CaCu2In3 (space group No. 63); ML-r²SCAN; reflectance at a wavelength of 650 nm 65.4 %
Tb3Au3Al8 (space group No. 71); ML-r²SCAN; reflectance at a wavelength of 650 nm 58.9 %
Pd4Cu3Ga (space group No. 123); ML-r²SCAN; reflectance at a wavelength of 650 nm 64.3 %
Ba2Sc8Ir5Pd3 (space group I4/mmm); ML-r²SCAN; reflectance at a wavelength of 650 nm 51.9 %